crystal, space group, functional, vibrational free energy at 600 K [meV/atom]
F₁₂NiRh₂, "P1̄, triclinic", ML-r²SCAN+U+rVV10, -75
NTa₅, "R3̄m, rhombohedral", ML-r²SCAN, -136